Estimated by a model fitted to DFT

ML-predicted r2SCAN+rVV10 predicts that a film of Li2S(110) on BaSnO3(100) has an interfacial work of separation of 1 J/m^2.